These calculated values have been blurred a little, so none is exact

Crystal & Symmetry & Case & Method & Remark & Result \\
\hline
diamond cubic Si & - & Zn–Cr defect pair (Zn(Si)–Crᵢ) & approximate hybrid DFT (HSE06) & - & binding energy (positive if they attract) (Zn_Si(-2) + Cr_i(+1) → Zn_Si–Cr_i(-1)) 1.04 eV \\
zinc-blende ZnS & - & Al–Cl defect pair (Al(Zn)–Cl(S)) & approximate hybrid DFT (HSE06) & Al_Zn–Cl_S(+2) is lower with its parts further apart & binding energy (positive if they attract) (Al_Zn(+1) + Cl_S(+1) → Al_Zn–Cl_S(+2)) -0.89 eV \\
α-quartz SiO₂ & - & interstitial Sn (Snᵢ) diffusion, q = +2 & approximate DFT (r2SCAN) & The lowest form's or the saddle's largest moves, in the smaller cell and then in HSE06, add up to over 0.8 Å, so HSE06's value is less sure & migration barrier (along [0 0 1]) 0.32 eV \\
monoclinic HfO₂ & - & Al–N defect pair (Al(Hf)–N(O)) & approximate hybrid DFT (HSE06) & Al_Hf–N_O(+4) has rearranged away from the named sites & transition level above valence band (+4/+3) 0.54 eV \\
zinc-blende CdTe & - & vacancy–H defect pair (Va(Cd)–Hᵢ) & approximate hybrid DFT (HSE06) & - & binding energy (positive if they attract) (Fermi level at mid-gap) 1.69 eV \\
beta-Ga₂O₃ & - & Fe–Si defect pair (Fe(Ga)–Si(Ga)) & approximate hybrid DFT (HSE06) & - & binding energy (positive if they attract) (Fe_Ga(0) + Si_Ga(+1) → Fe_Ga–Si_Ga(+1)) 0.16 eV \\
wurtzite GaN & P63mc & Cd on Ga's site next to O on N's site & approximate hybrid DFT (HSE06) & - & binding energy (positive if they attract) (Fermi level at the valence band's top) 0.38 eV \\
beta-Si₃N₄ & P6₃/m, hexagonal & Hf–Si defect pair (Hf(Si)–Si(N)) & approximate hybrid DFT (HSE06) & Hf_Si–Si_N(+3) may not be converged & transition level above valence band (+3/+1) 1.33 eV \\